ML-r²SCAN predicts that Zr3Fe6Sn15Ge2 (zirconium iron tin germanide) (P-6m2) has an elastic modulus c12 of 53 GPa.

ML-r²SCAN gives RhPtZnIn intermetallic (Cm) an elastic modulus c12 of 147 GPa.

ML-r²SCAN gives Pt3Pd7 intermetallic (C2/m) an elastic modulus c12 of 179 GPa.

ML-r²SCAN predicts that Mg2Ti3O8 (magnesium titanium oxide) (P63mc) has an elastic modulus c12 of 132 GPa.